Machine-learning estimates, not calculations

1. CuInS2(110) on FeSi(110): estimated r2SCAN+rVV10 work of separation W_sep 1.47 J m⁻²
2. Nb5Te4(110) on Gd2O3(110): estimated r2SCAN+rVV10 (remark: this method failed a lab check: work of separation) work of separation W_sep 1.11 J m⁻²